# ML estimates for real and hypothetical materials

## Pb4La2O11 (space group P21/c, monoclinic), neutral vacant oxygen site (VO)
ML-r2SCAN results
net moment change per monovacancy (ΔM_vac): 0.000 μ_B